Estimated by a model fitted to DFT

Formula & Theory & Remark & Work per unit area to separate the interface into two free surfaces [J m⁻²] \\
\hline
hexagonal MoC (10$\bar{1}$0)/tetragonal BaTiO$_{3}$ (110) interface & ML-estimated r2SCAN+rVV10 & this method failed a lab check: work of separation & 1.8 \\
Pm-3m TbZn(111) on P-3m1 Ba5Ta4O15(0001) & ML-estimated r2SCAN+rVV10 & this method failed a lab check: work of separation & 1.8 \\